Properties predicted by machine learning for real and hypothetical materials (not calculations).

ML-r2SCAN meta-GGA run on Ba₆Cu₃P₂C₃N₈ (P1̄) finished: electron polaron binding = 100 meV